ML-r2SCAN+rVV10 gives SrF₂ (110) (fluorite type) covered by Tl (0001) an interface distance d_int of 3.0 angstrom.
ML-r2SCAN+rVV10 gives WO₂ (111) (tugarinovite type) covered by Ta (110) an interface distance d_int of 1.5 angstrom.
ML-r2SCAN+rVV10 predicts that Sc₂Si₂O₇ (110) (thortveitite type) covered by K (110) has an interface distance d_int of 2.3 angstrom.
ML-r2SCAN+rVV10 gives Cd(0001) on Sn-ended Zr2SnC(0001) (211 MAX structure) an interface distance d_int of 2.9 angstrom.